Compound	Symmetry	Case	Functional	κ$_{ph}$ ∥ c [W/mK]
orthorhombic Ag$_8$Ge$_7$PbS$_8$	#51	at a temperature of 300 K	ML-r2SCAN	0.5